Estimated by a model fitted to DFT

{"compound": "orthorhombic YF3", "system": "interstitially diffusing Ga [+3]", "method": "ML-estimated HSE06", "migration barrier [eV]": 1.63}
{"compound": "Cu2O", "space_group": "Pn-3m", "system": "germanium migration by the interstitial mechanism, cuprite, charge +2", "method": "surrogate HSE06", "migration energy [eV]": 0.74}
{"compound": "diamond-cubic Ge", "system": "Bi_Ge-Zn_Ge pair", "method": "ML-HSE06", "binding energy for E_F pinned at the valence band's top [eV]": 0.8}
{"compound": "ZrO2", "space_group": "P42/nmc", "system": "Mn on interstitial sites in the 0 charge state, tetragonal", "method": "ML-HSE06", "long-range migration barrier [eV]": 1.65}
{"compound": "In0.5Ga0.5As, with In and Ga in alternate (001) planes (the real alloy is mostly random)", "system": "V_In-Cl_i complex", "method": "surrogate HSE06", "binding energy (positive if they attract) (v_In(-2) + Cl_i(+1) → v_In–Cl_i(-1)) [eV]": 1.84}
{"compound": "monoclinic HfO2", "system": "Re substituting for Hf paired with the Li interstitial at nearest-neighbour distance", "method": "ML-HSE06", "fixed-charge binding energy for Re_Hf(0) + Li_i(+1) → Re_Hf–Li_i(+1) [eV]": 0.18}
{"compound": "Hf0.5Zr0.5O2 in hafnia's polar orthorhombic form, with Hf and Zr in alternate (001) planes", "system": "complex of substitutional Mg on the Zr sublattice and Ta replacing a Zr atom", "method": "surrogate HSE06", "remark": "shallow levels aren't counted", "transition level above valence band (-2/-3) [eV]": 5.41}
{"compound": "zinc-blende GaAs", "system": "Ti on Ga's site next to interstitial Cl", "method": "ML-HSE06", "remark": "shallow levels aren't counted", "thermodynamic +1/0 level above the valence band [eV]": 0.45}
{"compound": "monoclinic Ga2O3", "system": "interstitial vanadium next to interstitial Ni", "method": "ML-HSE06 hybrid DFT", "complex binding energy (positive if bound) for Ni(i) (q = 0) + vanadium(i) (q = +1) ⇌ (Ni(i)-vanadium(i)) (q = +1) [eV]": 0.42}
{"compound": "Si-I", "system": "interstitial Cu complexed with interstitial vanadium", "method": "surrogate DFT-HSE06", "remark": "shallow levels aren't counted", "(2+/1+) defect level above the top of the valence band [eV]": 0.48}
{"compound": "c-In2O3", "system": "Cl on O's site next to Te on O's site", "method": "estimated HSE06", "fixed-charge binding energy (q = +3) [eV]": -0.26}
{"compound": "rhombohedral LaAlO3", "system": "Si_Al-Y_Al pair", "method": "ML-predicted HSE06", "binding energy with pair and constituents neutral [eV]": 0.14}